Estimated by a model fitted to DFT

Calculations on the cubic manganese selenide (100)/cubic ScPtSb(110) interface with ML-estimated r²SCAN+rVV10 yield a work of separation of 1.11 J/m².
With ML-estimated r²SCAN+rVV10, we obtain for Rh(001) on LaGaO3(100) (orthorhombic perovskite structure) (remark: this method failed a lab check: a work of adhesion's change between two substrates) a work of separation of 1.92 J/m².
Calculations on the hexagonal dysprosium(10-10)/monoclinic alumina(100) interface with ML-estimated r²SCAN+rVV10 (remark: this method failed a lab check: work of separation) yield a work of separation of 1.26 J/m².
Calculations on the rhombohedral diyttrium carbide (0001)/hexagonal LaZn5(0001) interface with ML-estimated r²SCAN+rVV10 yield a work of separation of 2.57 J/m².
Calculations on the hexagonal Ti2GaC(10-10)/cubic yttrium antimonide (100) interface with ML-estimated r²SCAN+rVV10 yield a work of separation of 1.21 J/m².
Calculations on aluminum(001) in contact with O-terminated PtCoO2(0001) with ML-estimated r²SCAN+rVV10 (remark: this method has passed no lab check, and failed one on pairs that react) yield a work of separation of 4.35 J/m².
Calculations on Fm-3m Co2FeAl(111) on P63mc PbI2(0001) with ML-estimated r²SCAN+rVV10 (remark: this method failed a lab check: work of separation) yield a work of separation of 1.05 J/m².
With ML-estimated r²SCAN+rVV10, we obtain for the cubic niobium(111)/hexagonal cobalt(0001) interface a work of separation of 4.07 J/m².
With ML-estimated r²SCAN+rVV10, we obtain for Fd-3m Fe3O4(111) on P63/mmc MoTe2(0001) (remark: this method failed a lab check: work of separation) a work of separation of 0.92 J/m².
With ML-estimated r²SCAN+rVV10, we obtain for the cubic aluminum(110)/orthorhombic lanthanum ferrite (100) interface (remark: this method failed a lab check: work of separation) a work of separation of 1.83 J/m².
Calculations on the cubic TbZn(110)/hexagonal cadmium sulfide (11-20) interface with ML-estimated r²SCAN+rVV10 (remark: this method failed a lab check: work of separation) yield a work of separation of 1.7 J/m².
Calculations on the cubic silicon(111)/rhombohedral chromia(0001) interface with ML-estimated r²SCAN+rVV10 yield a work of separation of 2.17 J/m².
Calculations on P63/mcm Zr5Ge3(10-10) on Fm-3m Co(110) with ML-estimated r²SCAN+rVV10 yield a work of separation of 3.82 J/m².
With ML-estimated r²SCAN+rVV10, we obtain for the hexagonal Pd2Ge(11-21)/tetragonal Mo3B2(100) interface a work of separation of 3.68 J/m².
Calculations on the rhombohedral Sb2TeSe2(0001)/hexagonal tungsten disulfide (0001) interface with ML-estimated r²SCAN+rVV10 yield a work of separation of 0.28 J/m².
Calculations on the monoclinic hafnium trisulfide (001)/hexagonal barium aluminate (0001) interface with ML-estimated r²SCAN+rVV10 yield a work of separation of 0.39 J/m².
Calculations on the cubic NbIr3(111)/cubic cobalt(100) interface with ML-estimated r²SCAN+rVV10 yield a work of separation of 4.62 J/m².
With ML-estimated r²SCAN+rVV10, we obtain for iridium(001) in contact with Ti-terminated Ti2GaC(0001) (remark: this method has passed no lab check, and failed one on pairs that react) a work of separation of 6.91 J/m².
With ML-estimated r²SCAN+rVV10, we obtain for the cubic TaIr3(100)/hexagonal lead iodide (0001) interface (remark: this method failed a lab check: work of separation) a work of separation of 1.19 J/m².
Calculations on the orthorhombic iridium monosilicide (101)/hexagonal Hf5Ge3(10-10) interface with ML-estimated r²SCAN+rVV10 yield a work of separation of 4.28 J/m².
Calculations on the monoclinic zirconium triselenide (001)/trigonal silica(10-10) interface with ML-estimated r²SCAN+rVV10 yield a work of separation of 0.41 J/m².
With ML-estimated r²SCAN+rVV10, we obtain for calcium(001) in contact with Ti-terminated titanium diboride (0001) (remark: this method has passed no lab check, and failed one on pairs that react) a work of separation of 2.05 J/m².
With ML-estimated r²SCAN+rVV10, we obtain for the cubic PrPt2(111)/orthorhombic yttrium scandate (110) interface (remark: this method failed a lab check: work of separation) a work of separation of 2.16 J/m².
With ML-estimated r²SCAN+rVV10, we obtain for the rhombohedral molybdenum disulfide (0001)/tetragonal K2MgH4(001) interface a work of separation of 0.28 J/m².